Machine-learning estimates for known or invented materials

Nb3V3Pt2 [R32] by ML-r2SCAN → free-carrier plasma frequency 2.44 eV
Ag0.45Sb0.15Te0.09Se0.31 glass by ML-r2SCAN (remark: a learned potential made the glass) → ε_s 24.3
amorphous Mg49Si31Al20 oxide by an ML model of a learned potential → density 2.73 g/cm^3
Ra2ZrTeO7 [Pbcn] by ML-r2SCAN → electron band mass 0.57 m0